Estimates, from a fitted model

ML-estimated highest phonon frequency [cm⁻¹]:
NdZnSiSbAs2: 369
Na8Cd2In3SbP6: 289
BaBi2NiO5: 685
Na2FeBr4: 240
Ho0.89Ca0.11MnO3: 655
TiSi3: 425
Li7WN5C2: 1653
Pt2WSeO7: 900
Nd2CuSi4O12: 1120
Ag3PS3: 500
RbBiSb: 156
CrGa12: 239
Zr4Si5Ge2: 399
NaCr2O5: 911
monoclinic CoP2Se4 [C2/m, #12]: 440
Zn2P2Se5S: 523
Y3TiSb5: 227
Pr0.04Y0.96H1.92: 1144
RbFe(SO4)2: 1256
SrSbN3: 1065
tetragonal Ho2Ag3Si4 [P4_12_12, #92]: 392
Er2ZnO4: 655
Ru0.05V0.95GaNi2: 231
orthorhombic Ca2O3Zn [Immm, #71]: 592
AgAuSe4: 231
Yb(OsAs3)4: 307
Bi0.31Sb1.69Se3: 218
Na3CrI6: 228
PCCl: 1597
CaNb2O9Sr3: 825
IF: 415
tetragonal Y0.92Ho0.08AgTe2 [P-42_1m, #113]: 173